{"compound": "Zr3Li4Na2F18", "space_group": "#2", "method": "ML-DFT (r2SCAN)", "static dielectric constant ε_0": 8}
{"compound": "Ag5Mn4RbK2O12", "space_group": "#15", "method": "ML-r²SCANh", "static dielectric constant ε_0": 11}
{"compound": "Ga2Se3O12", "space_group": "#167", "method": "ML-DFT (r2SCAN)", "static dielectric constant ε_0": 7}
{"compound": "Tm(OH)2Cl", "space_group": "P21/m", "method": "ML-r²SCANh", "static dielectric constant ε_0": 9}
{"compound": "ordered Zn0.25Mg0.75S", "space_group": "#160", "method": "ML-DFT (r2SCAN)", "static dielectric constant ε_0": 7}
{"compound": "KBr", "space_group": "#221", "method": "ML-r²SCAN and r²SCAN+rVV10", "static dielectric constant ε_0": 7}
{"compound": "Cs2La3Al5V2O18", "space_group": "P-1", "method": "ML-r²SCANh", "static dielectric constant ε_0": 9}
{"compound": "Pr3MoO9B", "space_group": "#173", "method": "ML-r²SCAN and HSE06", "static dielectric constant ε_0": 14}
{"compound": "RbCrTe2O8", "space_group": "#12", "method": "ML-r²SCAN+U, with HSE06's ε∞", "static dielectric constant ε_0": 8}
{"compound": "SiAsO", "space_group": "P-1", "method": "ML-r²SCAN and r²SCAN+rVV10", "static dielectric constant ε_0": 8}
{"compound": "ZnSnP2O8", "space_group": "#12", "method": "ML-DFT (r2SCAN)", "static dielectric constant ε_0": 10}
{"compound": "Ba2AsO3N", "space_group": "#62", "method": "ML-r²SCANh", "static dielectric constant ε_0": 17}